Rough figures, taken from calculations and perturbed at random.

If approximate r2SCAN (VASP, relaxed) is used for substitutional P on the Ge site coordinated by 6 Ti and 1 Ge (site 8) in an amorphous Ti0.50(Si,Ge)0.50 contact layer on Si0.5Ge0.5 (sample 6), the resulting segregation energy relative to the bulk is about -1.95 eV.
At the approximate HSE06 with spin–orbit coupling level, the segregation energy relative to the bulk for the arsenic dopant replacing silicon at site 1 of atomic plane 3 (coordinated by 4 Si) at the interface between silicon and amorphous Pt0.50Si0.50, sample 3 is about -1.2 eV.
The approximate HSE06 with spin–orbit coupling segregation energy relative to the bulk for the phosphorus impurity occupying germanium site 3 in plane 2, surrounded by 2 Ge and 2 Si, at an amorphous Ti0.50(Si,Ge)0.50 contact on Si0.5Ge0.5 (sample 9) is about -0.33 eV.
What does approximate r2SCAN (VASP, relaxed) give for the segregation energy relative to the bulk of P substituting for Ge in plane 3 at the interface of amorphous Ti0.33(Si,Ge)0.67 on Si0.5Ge0.5 (site 4, with 1 Ti, 1 Ge and 3 Si neighbors, sample 4)? about -0.52 eV.
If you need the segregation energy relative to the bulk for a substitutional indium impurity at the amorphous-Mo0.33Si0.67-on-Si contact (sample 1, atomic plane 2, Si site 3, first shell of 1 Mo and 4 Si), approximate HSE06 with spin–orbit coupling gives about -2.1 eV.
Approximate r2SCAN (VASP, relaxed) predicts the segregation energy relative to the bulk for Al for Ge in plane 5 (site 3, with 1 Ge and 3 Si as neighbours) at a contact of amorphous Ti0.33(Si,Ge)0.67 on Si0.5Ge0.5, sample 4 to be about -0.33 eV.
Next is S substituting for Si in the film (site 24, 7 Ti and 2 Si neighbors) of the amorphous Ti0.50Si0.50/Si contact (wide sample 6), where approximate HSE06 with spin–orbit coupling puts the segregation energy relative to the bulk at about -2.48 eV.
We consider the arsenic dopant replacing silicon at site 4 of atomic plane 3 (coordinated by 4 Si) at the interface between silicon and amorphous Ti0.50Si0.50, sample 26, for which the approximate r2SCAN (Ansatz, unrelaxed, cells: 4) segregation energy relative to the bulk is about -0.27 eV.
